Surrogate-model predictions

Q: What does surrogate r²SCAN+rVV10 give for tetragonal Pt2Si(101)/body-centered cubic Mo(110)?
A: The ideal work of separation (W_sep) is 3.88 J/m2.